ML-r2SCAN+rVV10 with HSE06 band edges gives substitutional Te on the As site in ordered InAs₀.₇₅P₀.₂₅ (Pmm2, no. 25) (under the most favorable growth conditions for the defect) (remark: further charges may be stable) a midgap formation energy of -0.05 eV.

ML-r²SCAN gives the Pt/Cd₂SeTe(110) interface an interfacial energy γ of 0.58 J m⁻².

ML-r²SCAN gives Co and Cr on each other's sites in ThTiCrCoSi₅ (I4̄m2, no. 119) (charge: 0) a formation energy of a pair of neighbouring anti-site defects of 0.22 eV.

ML-r2SCAN+rVV10 gives amorphous (Al₂O₃)₀.₃₂₂(B₂O₃)₀.₂₅₂(K₂O)₀.₁₆₅(SiO₂)₀.₂₆₁ (remark: a learned potential made the glass) a Young's modulus of 46.4 GPa.